Compound & Space group & Method & Result \\
\hline
ScSb$_{3}$Pt$_{14}$ & Cmcm, No. 63 & ML-r²SCAN & product of bulk resistivity and mean free path (ρ$_{0λ}$) along the optimal axis 18.9 ×10⁻¹⁶ Ω m² \\
Ba3InCu3Rh2O9 & P-1 & ML-r²SCAN shifted to the HSE06 gap & static index of refraction (electronic only) 2.35 \\
Ir(111) on V2C(111) (ζ-Fe2N structure) & - & ML-r²SCAN+rVV10 & interface distance d$_{int}$ 1.59 Å \\
ZrTiMoRh & F-43m & ML-r²SCAN & T$_{lum}$ (film thickness 10 nm) 14.8 % \\